Output of a DFT surrogate for possibly hypothetical materials (not first-principles results):

With ML-r2SCAN+rVV10 with HSE06 band edges, we obtain for Fm-3m TiN(100) on P-3m1 BaMg2As2(0001) (remark: this method failed a lab check) an electron barrier of 0.3 eV.
Calculations on the ZrPtGe(001)/niobium pentoxide (100) interface with ML-r2SCAN+rVV10 with HSE06 band edges (remark: this method failed a lab check) yield an electron barrier of 0.3 eV.
Calculations on the TiAlN$_{2}$(001) [rock salt (100)]/cubic lanthanum aluminate (110) interface with ML-r2SCAN+rVV10 with HSE06 band edges (remark: this method failed a lab check) yield an electron barrier of 0.3 eV.
With ML-r2SCAN+rVV10 with HSE06 band edges, we obtain for the antimony(0001)/bismuth oxytelluride (103) interface (remark: this method failed a lab check) an electron barrier of -0.3 eV.